Estimates, from a fitted model

ML-estimated heat of formation [eV/atom]
Rb2Si3: -0.14
Li2Sr: -0.02
Na$_{4}$TbInPb$_{4}$O$_{9}$: -1.76
Sr$_{4}$Ho$_{4}$S$_{2}$I$_{6}$O$_{5}$: -2.77
intermetallic In$_{4}$Zn$_{3}$: -0.03
intermetallic Al$_{3}$Os (P4$_{2}$/mnm, no. 136): -0.47
C$_{2}$O$_{3}$: -0.96
Na10P2S2N2O11: -1.95
cesium cadmium chloride Cs$_{4}$CdCl$_{6}$: -2.08
Pm-3m SnBr3: -0.81
intermetallic LuAu$_{3}$: -0.65
Sn0.997Se0.5S0.5: -0.49
HoHO$_{2}$: -2.91
intermetallic Cu$_{7.8175}$Sc$_{0.4114}$Pd$_{1.625}$Sn$_{3.146}$: -0.23
Ni6Sn4.97Al0.03: -0.28
tin iodide SnI: -0.37
intermetallic BaNb$_{6}$ (Fddd, no. 70): 0.09
Na6EuTi3Se10: -1.39
BaP$_{2}$H$_{6}$Br$_{2}$O$_{14}$: -1.34
P$_{0.96}$Sb$_{0.04}$: -0.01
Li$_{2}$Y$_{9}$Ga$_{3}$GeO$_{21}$: -3.28
Li$_{3}$BAs$_{2}$: -0.46
I$_{2}$Zn$_{17}$ (R$\bar{3}$m, no. 166): -0.17
Cs$_{2}$AgSbF$_{6}$: -2.41